Surrogate-model predictions

Within surrogate HSE06, a pair made of a substitutional sulfur impurity at the carbon site and a substitutional magnesium impurity at the silicon site in 4H-SiC is found to have an E$_{b}$ for neutral defects (positive = bound) of 6.18 eV.
Ag on Zr's site next to Al on Zr's site in HfZrO4 [Pc] (an ordered alloy) was studied in surrogate HSE06, where its E$_{b}$ for Ag$_{\mathrm{Zr}}^{-2}$ + Al$_{\mathrm{Zr}}^{-1}$ → (Ag$_{\mathrm{Zr}}$-Al$_{\mathrm{Zr}}$)$^{-3}$ (positive = bound) equals 0.27 eV.
A pair made of a vanadium interstitial defect and a substitutional calcium impurity at the aluminum site in Al1 N1 was studied in ML-estimated HSE06, where its E$_{b}$ for Fermi level in the middle of the gap (positive = bound) equals 1.48 eV.
A pair made of a nickel interstitial defect and a substitutional fluorine impurity at the oxygen site in α-Al$_{2}$O$_{3}$ [R$\bar{3}$c, #167] was studied in ML-predicted HSE06 (remark: shallow levels aren't counted), where its double acceptor level (-2/-1) above E$_{v}$ equals 7.91 eV.
A pair made of a substitutional tungsten impurity at the hafnium site and a substitutional sodium impurity at the hafnium site in Hf1 O2 [Pca2$_{1}$, #29] was studied in ML-estimated HSE06, where its E$_{b}$ for Fermi level at the conduction band minimum (positive = bound) equals -1.95 eV.
Within ML-estimated HSE06, a pair made of a lithium interstitial defect and a substitutional niobium impurity at the zirconium site in m-ZrO$_{2}$ is found to have an E$_{b}$ for Nb$_{\mathrm{Zr}}^{+1}$ + Li$_{\mathrm{i}}^{+1}$ → (Nb$_{\mathrm{Zr}}$-Li$_{\mathrm{i}}$)$^{+2}$ (positive = bound) of -0.05 eV.
A pair made of a manganese interstitial defect and a substitutional fluorine impurity at the oxygen site in bixbyite In$_{2}$O$_{3}$ was studied in ML-HSE06, where its E$_{b}$ for F$_{\mathrm{O}}^{+1}$ + Mn$_{\mathrm{i}}^{+1}$ → (F$_{\mathrm{O}}$-Mn$_{\mathrm{i}}$)$^{+2}$ (positive = bound) equals -0.3 eV.
Interstitial H next to interstitial Mn in diamond-cubic Ge [Fd-3m] was studied in estimated HSE06, where its E$_{b}$ for neutral defects (positive = bound) equals 1.99 eV.
Within ML-predicted r²SCAN, nitrogen hopping between interstitial positions in O1 Zn1 (q=-1) is found to have a migration barrier of 1.56 eV.
A pair made of a substitutional tin impurity at the tungsten site and a substitutional beryllium impurity at the tungsten site in 2H-WS$_{2}$ was studied in ML-estimated HSE06, where its E$_{b}$ for Be$_{\mathrm{W}}^{-2}$ + Sn$_{\mathrm{W}}^{-1}$ → (Be$_{\mathrm{W}}$-Sn$_{\mathrm{W}}$)$^{-3}$ (positive = bound) equals -0.45 eV.
Diffusion of the C$_{\mathrm{P}}$-V$_{\mathrm{P}}$ complex in In1 P1 (q=0) was studied in ML-estimated r²SCAN, where its migration barrier equals 2.24 eV.
A pair made of a lithium interstitial defect and a cobalt interstitial defect in rutile TiO$_{2}$ was studied in ML-estimated HSE06 (remark: shallow levels aren't counted), where its double donor level (+1/+2) above E$_{v}$ equals 3.11 eV.
Within ML-predicted r²SCAN, nitrogen hopping between interstitial positions in Ge1 O2 [P4$_{2}$/mnm, #136] (rutile, q=+3) is found to have a migration barrier of 1.56 eV.
Within ML-HSE06, a pair made of a hydrogen interstitial defect and a beryllium interstitial defect in Ga1 N1 is found to have an E$_{b}$ for Be$_{\mathrm{i}}^{+2}$ + H$_{\mathrm{i}}^{-1}$ → (Be$_{\mathrm{i}}$-H$_{\mathrm{i}}$)$^{+1}$ (positive = bound) of 2.06 eV.
Rhenium hopping between interstitial positions in O2 Sn1 [P4$_{2}$/mnm, #136] (rutile, q=+2) was studied in surrogate r²SCAN, where its migration barrier equals 1.35 eV.
Within ML-predicted HSE06, interstitial F next to interstitial Li in ceria (CeO2) [Fm-3m] is found to have an E$_{b}$ for F$_{\mathrm{i}}^{-1}$ + Li$_{\mathrm{i}}^{+1}$ → (F$_{\mathrm{i}}$-Li$_{\mathrm{i}}$)$^{0}$ (positive = bound) of 0.54 eV.
Within ML-HSE06, a pair made of a nickel interstitial defect and a nitrogen interstitial defect in Si (remark: shallow levels aren't counted) is found to have a donor level (0/+1) above E$_{v}$ of 0.5 eV.
B on Ga's site next to S on As's site in zinc-blende GaAs [F-43m] was studied in estimated HSE06, where its E$_{b}$ for neutral defects (positive = bound) equals -0.27 eV.
P migration by the interstitial mechanism in ZnSe [F-43m] (zinc-blende, charge -1) was studied in surrogate HSE06, where its migration barrier equals 0.87 eV.
Within surrogate HSE06, a pair made of a potassium interstitial defect and a substitutional aluminum impurity at the silicon site in beta-Si$_{3}$N$_{4}$ (remark: shallow levels aren't counted) is found to have a donor level (0/+1) above E$_{v}$ of 0.11 eV.
La on B's site next to a vacancy of B in BN [F-43m] was studied in ML-HSE06 (remark: shallow levels aren't counted), where its double acceptor level (-2/-1) below E$_{c}$ equals 2.38 eV.
Within surrogate HSE06, a pair made of a substitutional sodium impurity at the scandium site and a substitutional lanthanum impurity at the scandium site in cubic Sc$_{2}$O$_{3}$ is found to have an E$_{b}$ for La$_{\mathrm{Sc}}^{0}$ + Na$_{\mathrm{Sc}}^{-2}$ → (La$_{\mathrm{Sc}}$-Na$_{\mathrm{Sc}}$)$^{-2}$ (positive = bound) of 0.15 eV.
Within ML-estimated HSE06, interstitial F next to interstitial K in InGaZnO4 [P2/m] (an ordered alloy) (remark: shallow levels aren't counted) is found to have a donor level (0/+1) above E$_{v}$ of 0.57 eV.
A pair made of a beryllium interstitial defect and a germanium monovacancy in zinc-blende Si$_{0.5}$Ge$_{0.5}$ (alloy in an ordered configuration) was studied in surrogate HSE06, where its E$_{b}$ for V$_{\mathrm{Ge}}^{-2}$ + Be$_{\mathrm{i}}^{0}$ → (V$_{\mathrm{Ge}}$-Be$_{\mathrm{i}}$)$^{-2}$ (positive = bound) equals 2.28 eV.
Within surrogate HSE06, sulfur hopping between interstitial positions in Hf1 O4 Si1 [I4$_{1}$/amd, #141] (zircon-type, q=0) is found to have a migration barrier of 0.59 eV.
A pair made of a tungsten monovacancy and a substitutional arsenic impurity at the selenium site in 2H-WSe$_{2}$ [P6$_{3}$/mmc, #194] was studied in ML-HSE06 (remark: shallow levels aren't counted), where its double acceptor level (-2/-1) above E$_{v}$ equals 1 eV.
Within ML-predicted HSE06, K on La's site next to interstitial Co in rhombohedral LaAlO3 [R-3c] (remark: shallow levels aren't counted) is found to have a donor level (0/+1) above E$_{v}$ of 1.47 eV.
C on S's site next to Sc on Mo's site in 2H-MoS2 [P63/mmc] was studied in estimated HSE06, where its E$_{b}$ for C$_{\mathrm{S}}^{0}$ + Sc$_{\mathrm{Mo}}^{-1}$ + h⁺ → (C$_{\mathrm{S}}$-Sc$_{\mathrm{Mo}}$)$^{0}$ (positive = bound) equals 0.67 eV.
Within estimated HSE06, F on O's site next to Ta on Si's site in Si2N2O [Cmc21] is found to have an E$_{b}$ for neutral defects (positive = bound) of 3.35 eV.
Within ML-predicted HSE06, Cl on C's site next to interstitial Cl in C [Fd-3m] is found to have an E$_{b}$ for Cl$_{\mathrm{C}}^{0}$ + Cl$_{\mathrm{i}}^{-1}$ → (Cl$_{\mathrm{C}}$-Cl$_{\mathrm{i}}$)$^{-1}$ (positive = bound) of 3.61 eV.
Within ML-estimated HSE06, a pair made of a sodium interstitial defect and a substitutional aluminum impurity at the magnesium site in Mg1 O1 is found to have an E$_{b}$ for Al$_{\mathrm{Mg}}^{+1}$ + Na$_{\mathrm{i}}^{+1}$ + 2 e⁻ → (Al$_{\mathrm{Mg}}$-Na$_{\mathrm{i}}$)$^{0}$ (positive = bound) of 0.06 eV.
A pair made of a copper interstitial defect and a beryllium interstitial defect in low quartz (SiO$_{2}$) was studied in estimated HSE06 (remark: shallow levels aren't counted), where its transition level (-1/+1) below E$_{c}$ equals 1.27 eV.